# ML estimates for real and hypothetical materials (not simulated directly)

ML-r2SCAN+rVV10 run on CuSn6Se3S2 (Cmcm) finished: root mean square (RMS) electron velocity on the Fermi surface = 6.90 ×10⁵ m/s
ML-r²SCAN run on Ba12YAu5 (Immm) finished: mean atomic volume = 47.3 Å³/atom
ML-r²SCAN run on BaSn2Ga3 (Cmcm) finished: calculated density = 6.12 g cm⁻³
ML-r2SCAN+U run on AlCoO3 (C2/c) finished: max. atomic moment = 2.15 μ_B
ML-r²SCAN run on Ca2HfGa3 (P4/mmm) finished: Poisson's ratio ν = 0.254
ML-r2SCAN and PBEsol+U run on Y9AlGe3S21 (R3) finished: max. longitudinal piezo coefficient e = 1.85 C m⁻²
ML-r²SCAN run on La2Cu4SnSb3 (P-4m2) finished: solar absorptance of an opaque sample = 44.6 %
ML-r²SCAN run on Ca8Al12FeRh7Au4 (I4mm) finished: ratio of bulk modulus to shear modulus = 2.29
ML-r²SCAN run on CaNi2As2 (P4/nmm) finished: net spin moment = 0.001 μ_B/atom
ML-HSE06 run on CsRbLa2Si2O8 (P2_1) finished: electronic zero-frequency reflectivity R(0) = 0.075
ML-r2SCAN+rVV10 run on SrCa2P2 (P-3m1) finished: DOS effective mass m*_DOS (holes) = 2.52 mₑ
ML-r²SCAN run on Be2ZnBN3 (P-1) finished: lower limit of lattice thermal conductivity = 2.39 W/m-K